Sr2Zn15V2 in R-3m
functional: ML-r2SCAN
quasi-static Q_LSPR (−ε_1/ε_2) at 633 nm: 0.2

SrAu2Ga6 in P4/mmm
functional: ML-r2SCAN
quasi-static Q_LSPR (−ε_1/ε_2) at 633 nm: 0.8

BaZn4 in I4/m
functional: ML-r2SCAN
quasi-static Q_LSPR (−ε_1/ε_2) at 633 nm: 0.5

V2IrO2 in Pnnm
functional: ML-r2SCAN
quasi-static Q_LSPR (−ε_1/ε_2) at 633 nm: 0.1

Ba2Cu3Al in Pmm2
functional: ML-r2SCAN
quasi-static Q_LSPR (−ε_1/ε_2) at 633 nm: 0.8

La8Al2Ga in C2/m
functional: ML-r2SCAN
quasi-static Q_LSPR (−ε_1/ε_2) at 633 nm: 0.3

Ni6Sn2Si in P-62m
functional: ML-r2SCAN
quasi-static Q_LSPR (−ε_1/ε_2) at 633 nm: 0.2

Li7InCu4Ge3Si in P-43m
functional: ML-r2SCAN+rVV10
quasi-static Q_LSPR (−ε_1/ε_2) at 633 nm: 1.6

AlRhSn2 in P4/nmm
functional: ML-r2SCAN
quasi-static Q_LSPR (−ε_1/ε_2) at 633 nm: 0.3

HfAl2Zn6Cr6Cu3 in Cmmm
functional: ML-r2SCAN
quasi-static Q_LSPR (−ε_1/ε_2) at 633 nm: 0.1

Ca5Se4 in C2/m
functional: ML-r2SCAN
quasi-static Q_LSPR (−ε_1/ε_2) at 633 nm: 0.0

La2Cu2Mg in P4/mbm
functional: ML-r2SCAN
quasi-static Q_LSPR (−ε_1/ε_2) at 633 nm: 0.5

Ba2Ni4GaP3 in P-4m2
functional: ML-r2SCAN
quasi-static Q_LSPR (−ε_1/ε_2) at 633 nm: 0.3

Y3Sc3Cu4Sn8 in P1
functional: ML-r2SCAN
quasi-static Q_LSPR (−ε_1/ε_2) at 633 nm: 0.0

Sc4CuGa3 in R-3m
functional: ML-r2SCAN
quasi-static Q_LSPR (−ε_1/ε_2) at 633 nm: 0.0

SrCu6Ga6 in Immm
functional: ML-r2SCAN
quasi-static Q_LSPR (−ε_1/ε_2) at 633 nm: 0.4

Mg2Zn2InSn3Pd2 in P212121
functional: ML-r2SCAN
quasi-static Q_LSPR (−ε_1/ε_2) at 633 nm: 0.3

Y3Mg3PdBrAg in P-6
functional: ML-r2SCAN
quasi-static Q_LSPR (−ε_1/ε_2) at 633 nm: 0.4

Ba8La8Ga21Au3 in Pm
functional: ML-r2SCAN
quasi-static Q_LSPR (−ε_1/ε_2) at 633 nm: 0.0

CuGe5Pd6Rh in I-4
functional: ML-r2SCAN
quasi-static Q_LSPR (−ε_1/ε_2) at 633 nm: 0.1

AgPtTe4 in C2/m
functional: ML-r2SCAN
quasi-static Q_LSPR (−ε_1/ε_2) at 633 nm: 0.8

La3Au4Ni2 in C2/m
functional: ML-r2SCAN
quasi-static Q_LSPR (−ε_1/ε_2) at 633 nm: 0.2

Mg2Ni5Sb in Pbam
functional: ML-r2SCAN
quasi-static Q_LSPR (−ε_1/ε_2) at 633 nm: 0.5

BaLi4SbO4 in P4mm
functional: ML-r2SCAN
quasi-static Q_LSPR (−ε_1/ε_2) at 633 nm: 0.1